These calculated values have been blurred a little, so none is exact.

The predicted binding energy of the complex (neutral pair from neutral constituents, isolated defects minus complex) for the (Al(Zr) + Hᵢ) complex in monoclinic ordered Hf₀.₅Zr₀.₅O₂ (Pc, No. 7, an ordered alloy), using approximate HSE06, is 5.0 eV.
Entry for the (Al(Si) + N(C)) complex in 4H-SiC (P6₃mc, No. 186): approximate HSE06 binding energy of the complex (neutral pair from neutral constituents, isolated defects minus complex) = 3.7 eV.
In the approximate HSE06 description of the (Cl(O) + N(O)) complex in beta-Ga₂O₃ (C2/m, No. 12), the binding energy of the complex (neutral pair from neutral constituents, isolated defects minus complex) is 2.0 eV.
At the approximate HSE06 level, the binding energy of the complex (neutral pair from neutral constituents, isolated defects minus complex) for B on Si's site next to Ga on Si's site in diamond cubic Si (Fd-3m) is 0.2 eV.
When the (Y(Zr) + Y(Zr)) complex in zircon-type ZrSiO₄ is treated with approximate HSE06, the binding energy of the complex (neutral pair from neutral constituents, isolated defects minus complex) is about 0.2 eV.
When O on As's site next to Te on As's site in zinc-blende AlAs (F-43m) (remark: the host may rearrange around O_As–Te_As(0)) is treated with approximate HSE06, the binding energy of the complex (neutral pair from neutral constituents, isolated defects minus complex) is 1.63 eV.
For the (Ge(Ga) + Zn(Ga)) complex in alpha-GaN, the binding energy of the complex (neutral pair from neutral constituents, isolated defects minus complex) at the approximate HSE06 level of theory is about 3.40 eV.
The approximate HSE06 result for the binding energy of the complex (neutral pair from neutral constituents, isolated defects minus complex) of the (Zn(Ga) + V(Ga)) complex in CuAu-I ordered In₀.₅Ga₀.₅As (an ordered alloy) (remark: Zn_Ga–v_Ga(-1) can rearrange into a lower defect; Zn_Ga–v_Ga can rearrange into a lower defect; v_Ga can rearrange into a lower defect) is about 0.14 eV.
The short answer is that the approximate HSE06 binding energy of the complex (neutral pair from neutral constituents, isolated defects minus complex) for the (Al(Si) + P(Si)) complex in 3C-SiC (remark: Al_Si(0) may not be converged) is 2.20 eV.
For the (Ag(Cd) + P(Te)) complex in zinc-blende CdTe (remark: the host may rearrange around Ag_Cd–P_Te(0)), the approximate HSE06 binding energy of the complex (neutral pair from neutral constituents, isolated defects minus complex) is about 1.01 eV.
Property: binding energy of the complex (neutral pair from neutral constituents, isolated defects minus complex); system: the (C(Si) + Si(C)) complex in 4H-SiC; approximate HSE06 value: about 2.5 eV.
Note that the approximate HSE06 binding energy of the complex (neutral pair from neutral constituents, isolated defects minus complex) for the (Ca(Ga) + Zn(Ga)) complex in β-Ga₂O₃ (C2/m, No. 12) is 0.46 eV.
[approximate HSE06] The binding energy of the complex (neutral pair from neutral constituents, isolated defects minus complex) for Al on Hf's site next to interstitial H in monoclinic HfO2 (P21/c) is 5.28 eV.
If you need the binding energy of the complex (neutral pair from neutral constituents, isolated defects minus complex) for the (Nᵢ + Oᵢ) complex in Si-I, approximate HSE06 gives about 1.2 eV.
Result for the (Si(Ge) + Hᵢ) complex in diamond-cubic Ge, approximate HSE06 level, binding energy of the complex (neutral pair from neutral constituents, isolated defects minus complex): about -0.12 eV.
In approximate HSE06, the binding energy of the complex (neutral pair from neutral constituents, isolated defects minus complex) associated with the (Si(In) + Zn(In)) complex in c-In₂O₃ is 2.5 eV.
